Surrogate-model predictions

## tetragonal Nb$_5$Te$_4$(110) grown on cubic scandium monosulfide (100)
ML-estimated r2SCAN+rVV10 results
interfacial work of separation: 0.7 J m-2

## Fd-3m PrPt2(100) on P21/c ZnAs2(100)
ML-estimated r2SCAN+rVV10 results
remark: this method failed a lab check: work of separation
interfacial work of separation: 2 J m-2

## cubic iron(110) grown on cubic silicon(110)
ML-estimated r2SCAN+rVV10 results
remark: this method failed a lab check: work of separation
interfacial work of separation: 3.7 J m-2

## Cmce Ga(100) on I41/a CaZnF4(112)
ML-estimated r2SCAN+rVV10 results
remark: this method failed a lab check: work of separation
interfacial work of separation: 0.5 J m-2

## tetragonal Zr$_3$Te(100) grown on orthorhombic CaNb$_2$O$_4$(100)
ML-estimated r2SCAN+rVV10 results
remark: this method failed a lab check: work of separation
interfacial work of separation: 1.9 J m-2

## antifluorite potassium telluride (111) grown on tetragonal strontium hydride chloride (001)
ML-estimated r2SCAN+rVV10 results
interfacial work of separation: 0.1 J m-2

## monoclinic molybdenum dioxide (010) grown on trigonal germanium dioxide (10$\bar{1}$0)
ML-estimated r2SCAN+rVV10 results
remark: this method failed a lab check: work of separation
interfacial work of separation: 2 J m-2

## hexagonal Pt$_2$B(0001) grown on tetragonal TiGa$_3$(101)
ML-estimated r2SCAN+rVV10 results
interfacial work of separation: 3.6 J m-2

## hcp osmium(10$\bar{1}$0) grown on hexagonal palladium monotelluride (0001)
ML-estimated r2SCAN+rVV10 results
interfacial work of separation: 3.3 J m-2

## hexagonal cadmium(0001) grown on orthorhombic LaRh(010)
ML-estimated r2SCAN+rVV10 results
interfacial work of separation: 1.5 J m-2

## hexagonal PtSn(10$\bar{1}$0) grown on fcc rhodium(111)
ML-estimated r2SCAN+rVV10 results
interfacial work of separation: 2.8 J m-2

## fcc nickel(100) grown on orthorhombic sodium pentasulfide (011)
ML-estimated r2SCAN+rVV10 results
remark: this method failed a lab check: work of separation
interfacial work of separation: 2.8 J m-2

## orthorhombic Pd$_2$B(101) grown on cubic neodymium hexaboride (111)
ML-estimated r2SCAN+rVV10 results
interfacial work of separation: 2.2 J m-2

## cubic ytterbium(100) grown on L12 ThRh$_3$(110)
ML-estimated r2SCAN+rVV10 results
interfacial work of separation: 3.2 J m-2

## F-43m SiC(100) on P42/mnm MnO2(100)
ML-estimated r2SCAN+rVV10 results
interfacial work of separation: 4.1 J m-2

## Fm-3m PtSn2(110) on Pm-3m ZrRu(100)
ML-estimated r2SCAN+rVV10 results
interfacial work of separation: 3 J m-2

## Fm-3m GdSb(100) on P41212 Ti5Si4(001)
ML-estimated r2SCAN+rVV10 results
interfacial work of separation: 2 J m-2

## Fd-3m YRh2(110) on Pnma TiSi(001)
ML-estimated r2SCAN+rVV10 results
interfacial work of separation: 3.7 J m-2

## Fm-3m Pd(110) on Cmcm Fe3Al2Si4(021)
ML-estimated r2SCAN+rVV10 results
interfacial work of separation: 4.4 J m-2

## cadmium(0001)–calcium molybdate (001) interface
ML-estimated r2SCAN+rVV10 results
remark: this method failed a lab check: a work of adhesion's change between two substrates
interfacial work of separation: 0.4 J m-2

## A15 Nb$_3$Te(110) grown on cubic Cu$_3$Au(110)
ML-estimated r2SCAN+rVV10 results
interfacial work of separation: 4.1 J m-2

## tetragonal dinickel boride (101) grown on cubic MgAu(100)
ML-estimated r2SCAN+rVV10 results
interfacial work of separation: 3.3 J m-2

## fcc platinum(111) grown on tetragonal titanium trialuminide (112)
ML-estimated r2SCAN+rVV10 results
interfacial work of separation: 5.5 J m-2

## rhombohedral yttrium oxyfluoride (01$\bar{1}$2) grown on orthorhombic germanium selenide (100)
ML-estimated r2SCAN+rVV10 results
interfacial work of separation: 0.5 J m-2